Surrogate-model predictions

crystal	space group	case	functional	remark	result
bixbyite Y2O3	-	nearest-neighbour configuration of C substituting for Y and Ge on the Y sublattice	ML-predicted HSE06	shallow levels aren't counted	location of ε(+3/+2) above the valence band edge 0.53 eV
HfZrO4	Pc	Li on Hf's site next to Sb on Hf's site, an ordered alloy	surrogate HSE06	shallow levels aren't counted	ε(-2/-4) − E_V 4.34 eV
sapphire (Al2O3)	-	Ag_Al-Ga_Al complex	ML-HSE06	shallow levels aren't counted	transition level above valence band (0/-1) 1.31 eV
β-Si3N4	P63/m	manganese substituting for silicon beside carbon in place of one nitrogen atom	ML-HSE06	shallow levels aren't counted	transition level for -2/-3 relative to the VBM 4.32 eV
CaF2	Fm-3m	As in place of one F atom next to an extra, interstitial O atom	surrogate HSE06	shallow levels aren't counted	energy of the +3/+2 transition above the valence band top 2.14 eV
hexagonal La2O3	-	nearest-neighbor pair of substitutional Zr on the La sublattice and a Nb atom occupying a La site	ML-HSE06	shallow levels aren't counted	E(-2/-3) − E_VBM 5.1 eV
silicon	-	As on Si's site next to interstitial Mn	surrogate HSE06	shallow levels aren't counted	energy of the +1/0 transition above the valence band top 0.86 eV
rock-salt MgO	-	first-neighbour pair formed by the Ga-on-Mg substitution and Cu occupying one Mg site	ML-estimated HSE06	shallow levels aren't counted	+2/+1 thermodynamic level (from VBM) 0.75 eV